# ML estimates for possibly hypothetical materials (not simulated directly)

Q: What does ML-r2SCAN give for Li2Be2Ge2S7 in P1, #1?
A: The polaronic hole mass is 1.49 m₀.

Task: estimate the ML-r²SCAN+rVV10 and r²SCAN result for MnGe3Sb2Se9 in I-4.
Answer: polaronic hole mass 1.58 m₀

Task: estimate the ML-r2SCAN result for Cs2RuH8 in P-4m2, #115.
Answer: polaronic hole mass 18.0 m₀

Task: estimate the ML-r2SCAN result for YCuS3 in Cm, #8.
Answer: polaronic hole mass 1.34 m₀

Task: estimate the ML-r2SCAN result for KMg4As3 in R-3m, #166.
Answer: polaronic hole mass 1.04 m₀

Task: estimate the ML-r²SCAN+rVV10 and r²SCAN result for NaErO2 in R-3m, #166.
Answer: polaronic hole mass 7.5 m₀

Q: What does ML-r²SCAN+rVV10 and r²SCAN give for NaAlGeTe4 in I-4?
A: The polaronic hole mass is 0.71 m₀.

Q: What does ML-r2SCAN give for InScN2 in I-42d?
A: The polaronic hole mass is 2.09 m₀.

Task: estimate the ML-r²SCAN+rVV10 and r²SCAN result for Y2Se2S in R3m.
Answer: polaronic hole mass 0.85 m₀

Q: What does ML-r²SCAN+rVV10 and r²SCAN give for MgGa2Se2S2 in R-3m, #166?
A: The polaronic hole mass is 4.5 m₀.

Task: estimate the ML-r2SCAN result for Ag2CdSiTe2S2 in P21, #4.
Answer: polaronic hole mass 0.76 m₀

Q: What does ML-r²SCAN+rVV10 and r²SCAN give for Ca2MgAsP in Cmc21, #36?
A: The polaronic hole mass is 0.79 m₀.

Q: What does ML-r2SCAN give for Cu2ScGaO4 in P-3m1, #164?
A: The polaronic hole mass is 5.8 m₀.

Task: estimate the ML-r2SCAN result for HfTiO4 in I41md.
Answer: polaronic hole mass 4.1 m₀

Task: estimate the ML-r2SCAN result for La2NdSc3O9 in Cc, #9.
Answer: polaronic hole mass 6.3 m₀

Task: estimate the ML-r2SCAN result for YZr6Cl15 in Im-3m.
Answer: polaronic hole mass 2.82 m₀

Task: estimate the ML-r2SCAN result for Ac4Ga2AsN5 in C2/c, #15.
Answer: polaronic hole mass 0.94 m₀

Task: estimate the ML-r²SCAN+rVV10 and r²SCAN result for Ag3NbTe4 in P-43m, #215.
Answer: polaronic hole mass 0.54 m₀

Task: estimate the ML-r2SCAN result for DyWO4Cl in C2/m, #12.
Answer: polaronic hole mass 5.9 m₀

Task: estimate the ML-r²SCAN+rVV10 and r²SCAN result for Ba3SrMg2S6 in C2/m, #12.
Answer: polaronic hole mass 1.36 m₀

Task: estimate the ML-r²SCAN+rVV10 and r²SCAN result for ordered SrSe0.25S0.75 in C2/m, #12.
Answer: polaronic hole mass 1.29 m₀

Q: What does ML-r2SCAN give for Be4GeN4 in P42/nmc, #137?
A: The polaronic hole mass is 1.58 m₀.

Task: estimate the ML-r2SCAN result for C7H14N2O4 in P-1, #2.
Answer: polaronic hole mass 13.7 m₀

Q: What does ML-r2SCAN give for Ti3O3N2 in Cmcm, #63?
A: The polaronic hole mass is 1.11 m₀.